Surrogate-model predictions

With ML-predicted r2SCAN+rVV10, we obtain for Mo3Ge (100) with a LiZn (100) overlayer a separation work of 2.8 J m-2. Calculations on Pa (110) with a Ta (111) overlayer with ML-predicted r2SCAN+rVV10 yield a separation work of 4.2 J m-2. Calculations on WSe2 (0001) with a Co2MnGe (111) overlayer with ML-predicted r2SCAN+rVV10 (remark: this method failed a lab check: work of separation) yield a separation work of 1.1 J m-2. Calculations on Fddd TiSi2(010) on F-43m ZnTe(111)B with ML-predicted r2SCAN+rVV10 (remark: this method failed a lab check: work of separation) yield a separation work of 1 J m-2. With ML-predicted r2SCAN+rVV10, we obtain for NbRuSb (100) with an IrGe4 (10-11) overlayer (remark: this method failed a lab check: work of separation) a separation work of 2.3 J m-2. Calculations on Fe2B (211) with a Cu (110) overlayer with ML-predicted r2SCAN+rVV10 yield a separation work of 3.3 J m-2. Calculations on KCl (110) with a K2S (111) overlayer with ML-predicted r2SCAN+rVV10 yield a separation work of 0.3 J m-2. Calculations on LiZn (110) with an Al (110) overlayer with ML-predicted r2SCAN+rVV10 yield a separation work of 1.7 J m-2. With ML-predicted r2SCAN+rVV10, we obtain for ScPt (110) with a TiTc (110) overlayer a separation work of 3.4 J m-2. With ML-predicted r2SCAN+rVV10, we obtain for P63/mmc Sc2O2S(0001) on F-43m CdSe(100) a separation work of 0.4 J m-2. With ML-predicted r2SCAN+rVV10, we obtain for PbF2 (111) with a Mn2Au (110) overlayer (remark: this method failed a lab check: work of separation) a separation work of 0.9 J m-2. With ML-predicted r2SCAN+rVV10, we obtain for Cs2Se3 (010) with an YPt3 (100) overlayer (remark: this method failed a lab check: work of separation) a separation work of 1.5 J m-2. Calculations on Na2PtO2 (001) with a MgTa2O6 (100) overlayer with ML-predicted r2SCAN+rVV10 yield a separation work of 1.4 J m-2. With ML-predicted r2SCAN+rVV10, we obtain for CdF2 (111) with a RuO2 (100) overlayer (remark: this method failed a lab check: work of separation) a separation work of 1 J m-2. Calculations on Nb4O5 (201) with a Co2FeAl (111) overlayer with ML-predicted r2SCAN+rVV10 yield a separation work of 2.9 J m-2. With ML-predicted r2SCAN+rVV10, we obtain for Cu2CdSnS4 (001) with a MoC (10-10) overlayer (remark: this method failed a lab check: work of separation) a separation work of 1.3 J m-2. With ML-predicted r2SCAN+rVV10, we obtain for RbTbSe2 (10-14) with a NbGa3 (001) overlayer (remark: this method failed a lab check: work of separation) a separation work of 0.8 J m-2. With ML-predicted r2SCAN+rVV10, we obtain for LaRh (001) with a TiAl (110) overlayer a separation work of 2.7 J m-2. With ML-predicted r2SCAN+rVV10, we obtain for Fm-3m Co(100) on Pca21 HfO2(100) (remark: this method failed a lab check: work of separation) a separation work of 1.7 J m-2. Calculations on SrAs (10-10) with a LaPd3 (100) overlayer with ML-predicted r2SCAN+rVV10 (remark: this method failed a lab check: work of separation) yield a separation work of 2.2 J m-2. With ML-predicted r2SCAN+rVV10, we obtain for I4/mmm NbPd3(001) on Pm-3n Cr3Si(100) a separation work of 4.7 J m-2. With ML-predicted r2SCAN+rVV10, we obtain for R-3m As(0001) on C2/m Y2Si2O7(110) (remark: this method failed a lab check: work of separation) a separation work of 0.5 J m-2. With ML-predicted r2SCAN+rVV10, we obtain for Pnma Pd3B(010) on P-62m CaP(10-10) (remark: this method failed a lab check: work of separation) a separation work of 2.2 J m-2. With ML-predicted r2SCAN+rVV10, we obtain for NdSb (100) with an YZn (111) overlayer a separation work of 1.6 J m-2.